# Properties predicted by machine learning for possibly hypothetical materials (not first-principles results)

Q: What does ML-DFT-r2SCAN give for Sc₃Rh₂Cu [P4/mmm, No. 123]?
A: The imaginary part of the dielectric constant due to interband transitions at 1.5 eV is 15.3.

Q: What does ML-DFT-r2SCAN give for Ca₂AcNbO₆ [P3m1, No. 156]?
A: The largest gap in the vibrational density of states (VDOS) is 44 1/cm.

Task: estimate the ML-r2SCAN+rVV10 result for Ga₄ON₂ [R3̄m, No. 166].
Answer: N(EF) 0.113 per eV per atom

Task: estimate the ML-r2SCAN+rVV10 shifted to the HSE06 gap result for Al₃RhO₆ [P2₁/c, No. 14].
Answer: reciprocal dispersive power 33.0